Estimated by a model fitted to DFT

ML-estimated r2SCAN+rVV10 gives a V3B4(110) [Immm]/NbIr(110) [P4/mmm] junction a work per unit area to separate the interface into two free surfaces of 5 J m-2.
ML-estimated r2SCAN+rVV10 predicts that Pm-3m TmTl(100) on Fm-3m CaF2(110) (remark: this method failed a lab check: work of separation) has a work per unit area to separate the interface into two free surfaces of 1.2 J m-2.
ML-estimated r2SCAN+rVV10 predicts that a Sn(110) [I4_1/amd]/Cu3Au(100) [Pm-3m] junction has a work per unit area to separate the interface into two free surfaces of 2.3 J m-2.
ML-estimated r2SCAN+rVV10 gives Pm-3n Mo3Ga(100) on P63/mmc Ru(10-11) a work per unit area to separate the interface into two free surfaces of 5.2 J m-2.
ML-estimated r2SCAN+rVV10 gives a Hf2S(10-10) [P6_3/mmc]/MoB(001) [I4_1/amd] junction a work per unit area to separate the interface into two free surfaces of 3.2 J m-2.
ML-estimated r2SCAN+rVV10 gives a SrMg(110) [Pm-3m]/FeAs2(010) [Pnnm] junction (remark: this method failed a lab check: work of separation) a work per unit area to separate the interface into two free surfaces of 1.7 J m-2.
ML-estimated r2SCAN+rVV10 predicts that a LaRu2(110) [Fd-3m]/Ag(111) [Fm-3m] junction has a work per unit area to separate the interface into two free surfaces of 2.4 J m-2.
ML-estimated r2SCAN+rVV10 predicts that P63/mmc NiSb(0001) on P-6m2 MoC(10-10) has a work per unit area to separate the interface into two free surfaces of 3.9 J m-2.